Predictions of a model fitted to DFT (not first-principles results)

| Crystal | Space group | Method | Wavelength (dip in reflectance) [nm] |
|---|---|---|---|
| Ag2Zn9Sr | P4/mmm | ML-r2SCAN | 539 |